# Neural-network predictions for real and hypothetical materials (not first-principles results)

Crystal & Symmetry & Method & Result \\
\hline
CuUNa$_{5}$O$_{7}$ & C2/m, #12 & ML-r2SCAN & enthalpy of formation -2.10 eV/atom \\
AlScAgPd & Pmmm, #47 & ML-r2SCAN & elastic shear modulus 37.6 GPa \\